Throughout this document, values are a machine-learned model's estimates of what the named functional would produce, not calculations or measurements. Some random noise has been added.

Within estimated r2SCAN, the minimum segregation energy (interface minus semiconductor interior, at the most favourable site) for one Nb atom in an interstitial position at an interface site in the FeGe (FeSi type)/Ge(110) stack (remark: an idealized interface) comes to -3.7 eV.
Within estimated r2SCAN, the interface segregation energy (referenced to the dopant inside the semiconductor, negative if the best interface site attracts it) for substitutional Ga at the interface between ScPt and Si(111) (remark: an idealized interface) comes to about -0.6 eV.
At the estimated r2SCAN level, the bulk-to-interface transfer energy (dopant energy at the best interface site minus that in the semiconductor) for GdSi2 (ThSi2 type) on Si(001) with the In_Si substitutional defect at the interface (remark: an idealized interface) is about -2.10 eV.
Density functional theory with estimated r2SCAN puts the interfacial segregation energy (energy at the preferred interface site, taking the semiconductor interior as zero) for a single Se atom replacing Si at the WIr/SiGe(001) interface (remark: an idealized interface) at about -2.38 eV.
Estimated r2SCAN best-site segregation energy for the PdIn/Ge(001) interface with a single W interstitial (remark: an idealized interface): -2.2 eV.
The table lists the estimated r2SCAN interfacial segregation energy for interstitial B where Zn meets Si(110) (remark: an idealized interface) as -2.7 eV.
For substitutional Sn at the plane of contact between Nb5Si3 and Ge(111) (remark: an idealized interface), the estimated r2SCAN solute segregation energy (energy with the dopant at its preferred interface site less that with it in the semiconductor) is -0.5 eV.
[estimated r2SCAN] The segregation energy (final minus initial energy as the dopant leaves the semiconductor interior for the best interface site) for an interstitial Zr atom where Ti5Si3 meets Ge(110) (remark: an idealized interface) is about -4.1 eV.
The estimated r2SCAN bulk-to-interface segregation energy for Ga substituting for Si at the interface of NiSb (NiAs type) on Si(001) (remark: an idealized interface) is about -1.2 eV.
The predicted segregation energy (minimum dopant energy over interface sites minus its energy within the semiconductor) for Ga occupying one Si site at the Si(001) face beneath a layer of Lu (remark: an idealized interface), using estimated r2SCAN, is -1.4 eV.
For a single Mg atom replacing Si at the plane of contact between amorphous Al0.6Hf0.4O1.7 and SiGe(001) (remark: an idealized interface; a learned potential made the glass), the estimated r2SCAN segregation energy (best interface site versus semiconductor bulk, negative values favour pile-up) is about -1.0 eV.
Within the estimated r2SCAN approximation, the interface segregation energy (referenced to the dopant inside the semiconductor, negative if the best interface site attracts it) for a single Se atom replacing Si at the W (bcc)/Si(001) interface (remark: an idealized interface) takes the value about -2.1 eV.
Here the segregation energy (energy change on moving the dopant from inside the semiconductor to its most stable interface site) for the Hf2Ni/Si(001) interface with substitutional Al (remark: an idealized interface) is given by estimated r2SCAN as -1.4 eV.
With exchange and correlation described by estimated r2SCAN, the interface segregation energy (lowest-energy interface site minus semiconductor bulk site) for Ge on a host lattice site at the interface of alpha-FeSi2 on Si(001) (remark: an idealized interface) is -0.1 eV.
This section concerns interstitial Nb at the interface between ZrGe2 and Ge(111) (remark: an idealized interface), whose interface segregation energy (lowest-energy interface site minus semiconductor bulk site) in estimated r2SCAN is about -2.3 eV.
